Surrogate-model predictions

Pt(111) on LaInO3(100) (orthorhombic perovskite structure) by ML-predicted r2SCAN+rVV10 (remark: this method failed a lab check: a work of adhesion's change between two substrates) => work of separation 1.76 J/m^2
film of Ti(10-10) (P63/mmc) on ZrGeO4(001) (I41/a) by ML-predicted r2SCAN+rVV10 (remark: this method failed a lab check: work of separation) => work of separation 3.19 J/m^2